Surrogate-model predictions

SrGa4(101) (I4/mmm)/Nb2AlC(0001) (P63/mmc) junction / ML-predicted r2SCAN+rVV10 / ideal work of separation 3.53 J/m2
CoPt(001) (P4/mmm)/CaF2(110) (Fm-3m) junction / ML-predicted r2SCAN+rVV10 (remark: this method failed a lab check: work of separation) / ideal work of separation 0.73 J/m2
La(111) (Fm-3m)/Mo3Si(100) (Pm-3n) junction / ML-predicted r2SCAN+rVV10 / ideal work of separation 3.18 J/m2
B6P(01-12) (R-3m)/MgSiN2(120) (Pna21) junction / ML-predicted r2SCAN+rVV10 / ideal work of separation 3.1 J/m2
Cu(111) on CaZrO3(001) (orthorhombic perovskite structure) / ML-predicted r2SCAN+rVV10 (remark: this method failed a lab check: a work of adhesion's change between two substrates) / ideal work of separation 1.1 J/m2
tetragonal zirconia-structured HfO2(001) with a Ca(111) overlayer / ML-predicted r2SCAN+rVV10 (remark: this method failed a lab check: a work of adhesion's change between two substrates) / ideal work of separation 1.5 J/m2
K-terminated KMgF3(001) with an Y(0001) overlayer / ML-predicted r2SCAN+rVV10 (remark: this method failed a lab check: a work of adhesion's change between two substrates) / ideal work of separation 0.47 J/m2
TaB(010) (Cmcm)/Hf3Ge2(100) (P4/mbm) junction / ML-predicted r2SCAN+rVV10 / ideal work of separation 4.66 J/m2